Estimates for ideal, clean interfaces

compound, theory, work of separation [J/m^2]
film of cubic Al(100) on cubic RhSi(110), ML-r²SCAN+rVV10, 2.2